# Values estimated by a neural network for materials that may not exist (not calculations)

Compound & Symmetry & System & Method & Result \\
\hline
V4Ba7O17 & Pbcn & temperature: 300 & ML-r2SCAN meta-GGA & mean κ_lat at 300 K with no phonon–isotope scattering (r2SCAN phonon BTE) 0.70 W/mK \\
MgCaBaSb2 & P-1 & at 300 K & ML-r2SCAN meta-GGA & κ_lat without phonon-isotope scattering 1.39 W/mK \\